HgBeS2 (space group Pmn21), at 300 K / ML-DFT (r2SCAN) / phonon thermal conductivity of the isotopically pure crystal 1.99 W m-1 K-1
RbIn₅Te₈ (space group P2, monoclinic), temperature: 300 / ML-r2SCAN+rVV10 / average LTC at 300 K excluding isotope scattering, from r2SCAN Boltzmann transport calculations 0.66 W m-1 K-1